crystal & symmetry & system & functional & ionization potential (IP) [eV] \\
\hline
(101)-oriented Sr$_{7}$CaZr$_{8}$F$_{48}$ surface & No. 62 & from the bulk band edges & ML-HSE & 10.37 \\